* F5FrLi3Na (C2/m, no. 12): ML-HSE predicted energy band gap 8.24 eV
* Au4CaGa3Ta5V2 (P2/m, no. 10): ML-r²SCAN Drude plasma frequency 3.00 eV
* La23Zn7Ag3Ru7 (Fmmm): ML-r²SCAN Drude plasma frequency 1.82 eV
* AcErTe3 (Pnma, no. 62), (100) surface: ML-r2SCAN+rVV10 (remark: 4f levels left out) valence band maximum below the vacuum level 5.40 eV
* Pt3Re on amorphous HfO2: ML-r²SCAN (remark: a learned potential made the glass; this method failed a lab check) effective workfunction Φ_eff 4.85 eV
* Y2Cu2Ag (P4/mbm): ML-r²SCAN heat of formation -0.25 eV/atom
* Al4FeNi2Y (Amm2, no. 38): ML-r²SCAN predicted energy band gap 0.00 eV
* Si–Te glass (32 at.% Si and 68 at.% Te): ML-r2SCAN+D3 (remark: a learned potential made the glass) predicted band gap excluding tail states 1.36 eV
* AgO6P2V (P2/c, no. 13), Va_Ag×, Ag-rich limit: ML-r2SCAN+rVV10 energy of formation 0.23 eV
* body-centered cubic Ta, isolated Si impurity: ML-r²SCAN heat of solution ΔH_sol from the pure element -0.68 eV
* ZnAu2F8 (P21/c), interstitial H, in the growth that favours it most: ML-r2SCAN with HSE06 band edges (remark: further charges may be stable) ΔHf (EF = E_VBM + Eg/2) 0.74 eV
* amorphous Ta43As41Sc16 oxide: ML-r²SCAN (remark: a learned potential made the glass) predicted electronic band gap taking tail states into account 3.65 eV
* W0.59Zn0.25Hf0.13Ga0.03Ox glass: ML-r²SCAN (remark: a learned potential made the glass) dielectric constant κ (static) 11.1
* NdO2Rb (P63/mmc, no. 194), (0001) surface: ML-r²SCAN (remark: 4f levels left out) valence band maximum below the vacuum level 1.78 eV
* palladium(100) [Fm-3m]/hafnium oxide (111) [Fm-3m] junction: ML-r2SCAN+rVV10 (remark: this method failed a lab check) interface separation energy 1.29 J m-2
* Ag2Br6SbTl (P4mm, no. 99): ML-r2SCAN+rVV10 electron band mass 0.54 m₀